an ML model of a learned potential predicts that non-crystalline GeO$_{2}$-MgO (38 mol% MgO, balance GeO$_{2}$) has a dens. of 3.47 g/cc.

an ML model of a learned potential predicts that non-crystalline Se$_{77}$Ga$_{13}$Ge$_{10}$ has a dens. of 4.23 g/cc.

an ML model of a learned potential gives amorphous As38Sb7Ge55 a dens. of 4.99 g/cc.

an ML model of a learned potential gives non-crystalline Si$_{0.7}$Sr$_{0.17}$Al$_{0.13}$O$_{1.02}$N$_{0.5}$ a dens. of 3.01 g/cc.